# Properties predicted by machine learning for possibly hypothetical materials (not calculations)

ML-r2SCAN+rVV10 with HSE06 band edges run on Cu(111) on TiO2(001) (brookite structure) finished: n-type Schottky barrier = 0.5 eV